Estimates, from a fitted model

For each compound: ML-estimated fundamental gap [eV]; ML-estimated volume per atom [Å³]; ML-estimated enthalpy of formation ΔH_f [eV/atom]; ML-estimated thermal conductivity [W/m·K]
GePd0.6Sn0.4S3 (C2/m), 1.71, 22.1, -0.47, 2.45
Cd2GeTe4, 0.96, 32.0, -0.32, 1.08
Sr3Y2NiSb2O12, 3.27, 13.05, -2.78, 1.98
Pt2Ga6Sr6Se19, 1.71, 26.5, -1.24, 0.65
Li2Mn0.95Cu0.05Br4 (Cmmm), 3.75, 24.3, -1.55, 1.03
Fe0.95Co0.05AsS, 0.13, 14.52, -0.46, 9.5
Cs0.95Rb0.05BiO2, 2.89, 23.5, -1.44, 0.92
NaAgSe, 1.17, 21.8, -0.68, 0.78
Cd0.85Zn0.15Ga4As4S, 1.47, 22.9, -0.48, 5.2
Ag9Sc3CaS10, 1.70, 19.84, -0.96, 0.488
K2S2Mo3O16, 2.95, 14.47, -1.87, 1.86
Sn4Ba4K10S17, 3.09, 29.4, -1.45, 1.02
AsLu0.81O4Yb0.19, 5.11, 12.69, -2.67, 6.8
Cu4Rb4Br10O, 1.67, 29.3, -1.13, 0.58
Sr2SiS2Se2, 3.23, 26.0, -1.74, 1.01
YAl3S6, 3.17, 21.0, -1.62, 1.71
Li1.8PAg0.2S3 (P321), 3.01, 19.01, -0.93, 1.31
SrSbBrO2, 3.44, 20.3, -2.21, 1.30
Mg4CdTe5, 2.78, 33.1, -0.94, 2.55
EuDyO3 (Pnma), 3.68, 14.19, -3.70, 3.75
BiYSe2O, 0.75, 23.0, -1.75, 1.50
Ga3Te2.1S0.9 (C2/m), 1.81, 27.2, -0.63, 4.66
HgBaNd2S5, 2.24, 25.0, -1.93, 0.81
CdGdRbTe3, 2.03, 35.7, -1.20, 0.77
Bi1.84Cr0.16O3, 2.60, 16.00, -1.33, 1.10
B0.96Fe0.04N (P63/mmc), 4.43, 9.35, -1.24, 99
Hg3SnSb2Se8, 1.28, 27.4, -0.30, 0.379
VFeSi0.1Sb0.9, 0.38, 15.80, -0.24, 8.9
BaZrS0.3Te2.7, 0.55, 32.4, -1.49, 0.55
Be3LaAs3, 0.31, 17.52, -0.69, 5.9
FeLi2N5O15 (P3221), 3.11, 11.64, -0.76, 2.20
CsZr0.39W1.61O6, 3.51, 15.81, -2.49, 1.39